Crystal & Space group & Method & Remark & Result \\
\hline
Sc₈AsIr₇O₂₄ & P1̄ & ML-r²SCAN+rVV10 & - & static dielectric constant ε_0 21.4 \\
melt-quenched amorphous GeSbTeS (atomic ratio Ge:Sb:Te:S = 9:22:36:33) & - & ML-r2SCAN & a learned potential made the glass & static dielectric constant ε_0 24.1 \\
Sr₆Ca₂Cr₃Fe₄MoO₂₀ & R3̄m & ML-r²SCAN+U & - & electron effective mass m* 2.28 m_0 \\
CaYTe₂ & P4/mmm & ML-r2SCAN & - & unscreened plasma frequency 4.18 eV \\
GdZr₇O₁₅F & P1̄ & ML-r2SCAN & - & hole mass 4.9 m_0 \\
CdNi₈Sn₂ & Immm & ML-r2SCAN & - & E_form 0.01 eV per atom \\
KSnPS4 & P21 & ML-r²SCAN+rVV10 & - & electron effective mass m* 0.95 m_0 \\
melt-quenched amorphous Si₂₈.₇Ti₄.₇O₆₆.₇ & - & ML-HSE06 & a learned potential made the glass & estimated E_g (with band tails) 5.32 eV \\